Q: What does ML-r2SCAN + spin-orbit coupling give for TlGaP2S7 (space group C2)?
A: The r2SCAN gap with the coupling is 2.32 eV.